All values below are estimates from a machine-learned model of what the named method would give, not calculations or measurements. Some random noise has been added.

Here the segregation energy per dopant atom for the Zr_i defect placed at the Zr5Te4-on-Si(110) interface (remark: an idealized interface) is given by surrogate r2SCAN as -3.3 eV.
Our surrogate HSE06 estimate of the binding energy for an interstitial Nb atom next to a single Si atom replacing O in wurtzite ZnO (remark: all defects neutral) is about 3.1 eV.
Checked the surrogate HSE06 binding energy (separated minus paired, all defects neutral) for a complex of the F-on-O substitution and C substituting for O at nearest-neighbour separation in Ga2O3 and got 1.5 eV.
Density functional theory with surrogate HSE06 puts the binding energy (drop in energy from two distant neutral defects to one neutral pair) for the first-neighbour pair formed by the N-on-O substitution and interstitial Mn in HfZrO4 at 4.47 eV.
In the case of In substituting for Si at the interface between amorphous ZrO1.71N0.19 and SiGe3(001) (remark: an idealized interface; a learned potential made the glass), the dopant segregation energy (best interface site relative to the semiconductor interior, negative if the interface is preferred) from surrogate r2SCAN is -0.5 eV.
In this work, the complex binding energy (sum of the two neutral formation energies minus that of the neutral pair) for the nearest-neighbour configuration of a single Mn atom replacing Si and the Fe_Ge substitutional defect in SiGe at the surrogate HSE06 level is 1.5 eV.
Modelling interstitial Sc where ZrGe (FeB type) meets Ge(001) (remark: an idealized interface) with surrogate r2SCAN, one finds that the segregation energy is about -2.3 eV.
Checked the surrogate r2SCAN interfacial work of separation for an interface holding Cl at 8.2 atoms per nm² between Au(111) and RhSi(001) (FeSi structure) (remark: not checked against measurements) and got about 0.3 J/m2.
